A fitted model's guesses for materials that may not exist (not calculations):

Within ML-r2SCAN with HSE06's shift, non-crystalline Sn–Ga–Te–Se (35 at.% Sn, 26 at.% Ga, 33 at.% Te and 6 at.% Se) (remark: a learned potential made the glass; this method failed a lab check) is found to have a predicted E$_{Tauc}$ of 0.44 eV.
P-6m2 MoP(10-11) on Fm-3m Mg2Ge(111) was studied in ML-r2SCAN+rVV10 with HSE06 band edges (remark: this method failed a lab check), where its Schottky barrier height for electrons equals 0.03 eV.
K2RbBa3I9 (P21/c) was studied in ML-r2SCAN+rVV10, where its shear modulus G equals 5.7 GPa.
an In$_{0.25}$Ga$_{0.75}$As$_{0.25}$Sb$_{0.75}$/In$_{0.4375}$Al$_{0.5625}$As$_{0.125}$Sb$_{0.875}$ heterostructure on GaSb(001) was studied in ML-HSE06 + SOC (remark: this method failed a lab check), where its band offset VBM(In$_{0.25}$Ga$_{0.75}$As$_{0.25}$Sb$_{0.75}$) − VBM(In$_{0.4375}$Al$_{0.5625}$As$_{0.125}$Sb$_{0.875}$) equals 0.11 eV.